{"compound": "BaVTeRhSe5", "space_group": "P1", "system": "(011) surface, from the bulk band edges", "method": "ML-r2SCAN+rVV10", "ionization potential (IP) [eV]": 5.0}
{"compound": "Cs2NiH6", "space_group": "Fm-3m", "system": "(111) surface, from the bulk band edges", "method": "ML-r2SCAN meta-GGA", "ionization potential (IP) [eV]": 4.6}
{"compound": "(100) Al3ScB2Se9 surface", "space_group": "Fdd2", "system": "from the bulk band edges", "method": "ML-HSE06 hybrid DFT", "ionization potential (IP) [eV]": 6.5}
{"compound": "(011) Ag3CsGe2F12 surface", "space_group": "P2/c", "system": "from the bulk band edges", "method": "ML-r2SCAN+rVV10", "ionization potential (IP) [eV]": 6.6}
{"compound": "(114) BaEuAsF surface", "space_group": "P4/nmm", "system": "from the bulk band edges", "method": "ML-HSE06 hybrid DFT", "ionization potential (IP) [eV]": 2.7}
{"compound": "(001) W3Ca2Li5O12 surface", "space_group": "P-1", "system": "from the bulk band edges", "method": "ML-HSE06 hybrid DFT", "ionization potential (IP) [eV]": 2.8}
{"compound": "(001) SnNaF4 surface", "space_group": "P21/c", "system": "from the bulk band edges", "method": "ML-r2SCAN+U", "ionization potential (IP) [eV]": 6.8}
{"compound": "(11-20) Al2Pa3Nd3Na2O16 surface", "space_group": "R3m", "system": "from the bulk band edges", "method": "ML-HSE06 hybrid DFT", "remark": "4f levels left out", "ionization potential (IP) [eV]": 6.3}
{"compound": "Al2SbTe", "space_group": "P-3m1", "system": "(01-12) surface, from the bulk band edges", "method": "ML-r2SCAN+rVV10", "ionization potential (IP) [eV]": 4.8}
{"compound": "(11-20) CaBaO3 surface", "space_group": "P63mc", "system": "from the bulk band edges", "method": "ML-HSE06 hybrid DFT", "ionization potential (IP) [eV]": 4.9}
{"compound": "MgGa2MnO6", "space_group": "P63/mmc", "system": "(10-10) surface, from the bulk band edges", "method": "ML-HSE06 hybrid DFT", "ionization potential (IP) [eV]": 7.6}
{"compound": "(01-12) MoBe2RbF8 surface", "space_group": "R-3", "system": "from the bulk band edges", "method": "ML-HSE06 hybrid DFT", "ionization potential (IP) [eV]": 7.2}
{"compound": "Al3Fe3Mo2O11", "space_group": "P-1", "system": "(1-11) surface, from the bulk band edges", "method": "ML-HSE06 hybrid DFT", "ionization potential (IP) [eV]": 4.9}
{"compound": "(110) GaSi4H3Se surface", "space_group": "P21/m", "system": "from the bulk band edges", "method": "ML-r2SCAN+rVV10", "ionization potential (IP) [eV]": 5.4}
{"compound": "(11-20) ScCuS2 surface", "space_group": "P3m1", "system": "from the bulk band edges", "method": "ML-r2SCAN meta-GGA", "ionization potential (IP) [eV]": 4.9}
{"compound": "Sr3Sb4O6F6", "space_group": "I-43m", "system": "(100) surface, from the bulk band edges", "method": "ML-HSE06 hybrid DFT", "ionization potential (IP) [eV]": 6.7}
{"compound": "(110) Hf2In2O7 surface", "space_group": "Fd-3m", "system": "from the bulk band edges", "method": "ML-HSE06 hybrid DFT", "ionization potential (IP) [eV]": 6.7}
{"compound": "(100) Ge5Te4Se surface", "space_group": "Imm2", "system": "from the bulk band edges", "method": "ML-HSE06 hybrid DFT", "ionization potential (IP) [eV]": 4.4}
{"compound": "zinc carbodiimide (ZnCN2)", "space_group": "Pna21", "system": "(100) surface, from the bulk band edges", "method": "ML-r2SCAN meta-GGA", "ionization potential (IP) [eV]": 6.3}
{"compound": "MgGaO(PO4)", "space_group": "P2/c", "system": "(100) surface, from the bulk band edges", "method": "ML-r2SCAN meta-GGA", "ionization potential (IP) [eV]": 8.1}
{"compound": "(10-10) MnGe2Se4 surface", "space_group": "P63", "system": "from the bulk band edges", "method": "ML-HSE06 hybrid DFT", "ionization potential (IP) [eV]": 5.7}
{"compound": "(001) CaFe2O4-type strontium scandate surface", "system": "from the bulk band edges", "method": "ML-HSE06 hybrid DFT", "ionization potential (IP) [eV]": 6.4}
{"compound": "GeF2", "space_group": "C2/c", "system": "(110) surface, from the bulk band edges", "method": "ML-r2SCAN meta-GGA", "ionization potential (IP) [eV]": 6.5}
{"compound": "(101) Al2MgSiN4 surface", "space_group": "I-42m", "system": "from the bulk band edges", "method": "ML-r2SCAN meta-GGA", "ionization potential (IP) [eV]": 5.6}